Compound & Functional & Remark & W$_{sep}$ [J/m²] \\
\hline
zinc oxide (11$\bar{2}$0) with a TiRu(110) overlayer & ML-r2SCAN+rVV10 & this method failed a lab check & 2.75 \\
tantalum oxynitride (100) with a dicobalt silicide (001) overlayer & ML-r2SCAN+rVV10 & this method failed a lab check & 1.82 \\
calcium oxide (100) with a tantalum(110) overlayer & ML-r2SCAN+rVV10 & this method failed a lab check & 1.16 \\
Th$_{2}$N$_{2}$Te(103) with a titanium(10$\bar{1}$0) overlayer & ML-r2SCAN+rVV10 & this method failed a lab check & 2.40 \\